Estimates, from a fitted model

# ML-estimated shear wave velocity [km/s]; ML-estimated mean atomic volume [Å³ per atom]
Ti0.03Cr0.97: 3.98 12.08
V0.99Mn0.01: 2.58 13.80
DyTi4Pb: 2.40 20.0
Y2CsF7: 2.56 16.09
Zn0.02Mg1.98Si0.44Sn0.55Bi0.01: 3.52 23.8
RuEuS3: 2.56 18.81
Na6AlSb3: 1.94 29.1
Ag0.8Cu0.2: 1.79 16.03